Machine-learning estimates (not first-principles results):

| crystal | symmetry | method | maximum phonon gap width Δω<sub>max</sub> [1/cm] |
|---|---|---|---|
| AgLaS<sub>2</sub>SeSr | #63 | ML-r2SCAN+rVV10 | 8 |
| La<sub>2</sub>NbO<sub>8</sub>PbRb | #63 | ML-r2SCAN meta-GGA | 35 |
| Fr2K2H3N7O21 | P-1 | ML-r2SCAN+rVV10 | 1267 |
| BaO<sub>8</sub>Pd<sub>2</sub> | #12 | ML-r2SCAN meta-GGA | 482 |
| BaCa<sub>4</sub>O<sub>16</sub>V<sub>4</sub>Zn | #82 | ML-r2SCAN meta-GGA | 275 |
| SiSn<sub>5</sub>Te<sub>8</sub>Y<sub>2</sub> | #160 | ML-r2SCAN+rVV10 | 21 |
| CRb<sub>2</sub>Te<sub>6</sub>Th<sub>2</sub> | #12 | ML-r2SCAN+rVV10 | 674 |
| MnSn(LaO3)2 | P21 | ML-r2SCAN+U | 15 |
| Cd<sub>3</sub>O<sub>4</sub>Sr | #121 | ML-r2SCAN meta-GGA | 74 |
| Mn<sub>4</sub>O<sub>24</sub>TiV<sub>7</sub> | #155 | ML-r2SCAN meta-GGA | 122 |
| CaCd2NbH8 | Cmmm | ML-r2SCAN+U | 509 |
| AgAlCd<sub>2</sub>Se<sub>4</sub> | #121 | ML-r2SCAN meta-GGA | 119 |
| Ge<sub>4</sub>PbSeTe<sub>4</sub> | #160 | ML-r2SCAN meta-GGA | 1 |
| CaPd2CoF8 | P-1 | ML-r2SCAN meta-GGA | 14 |
| Ni<sub>2</sub>Sb<sub>2</sub>Se<sub>5</sub> | #12 | ML-r2SCAN+rVV10 | 4 |
| F<sub>5</sub>NdO<sub>3</sub>Rb<sub>2</sub>W | #42 | ML-r2SCAN meta-GGA | 174 |
| La<sub>3</sub>O<sub>6</sub>Ti | #148 | ML-r2SCAN+U | 18 |
| OTe<sub>3</sub>Zr<sub>4</sub> | #160 | ML-r2SCAN+rVV10 | 101 |
| Y9Os2Se6O13 | Cm | ML-r2SCAN meta-GGA | 15 |
| RbLiBeF4 | P63, no. 173 | ML-r2SCAN meta-GGA | 153 |
| O<sub>6</sub>Sb<sub>2</sub>Sr | #162 | ML-r2SCAN meta-GGA | 62 |
| B20-type GeMn | - | ML-r2SCAN meta-GGA | 1 |
| Al<sub>3</sub>Rh | #221 | ML-r2SCAN meta-GGA | 8 |
| CuO<sub>2</sub>Se<sub>2</sub>Sr<sub>2</sub>Zn | #156 | ML-r2SCAN meta-GGA | 114 |
| BiFO | #62 | ML-r2SCAN+rVV10 | 0 |
| Ir<sub>3</sub>MgO<sub>24</sub>S<sub>6</sub> | #146 | ML-r2SCAN+rVV10 | 223 |
| AgO<sub>8</sub>Pd<sub>2</sub>W<sub>2</sub> | #70 | ML-r2SCAN meta-GGA | 121 |
| LaRuAs | P4/nmm | ML-r2SCAN meta-GGA | 16 |
| Al<sub>3</sub>In<sub>2</sub> | #62 | ML-r2SCAN meta-GGA | 21 |
| F<sub>4</sub>FeMg | #14 | ML-r2SCAN+U | 0 |
| NZr | #225 | ML-r2SCAN meta-GGA | 223 |
| FeO<sub>6</sub>SbY | #147 | ML-r2SCAN+U | 26 |